Rough figures, taken from calculations and perturbed at random

Crystal	Symmetry	System	Theory	Binding energy E_b for neutral defects (positive if bound) [eV]
hafnium oxide (HfO2)	Pca21, orthorhombic	Al on the Hf site next to Si on the Hf site	approximate HSE	1.66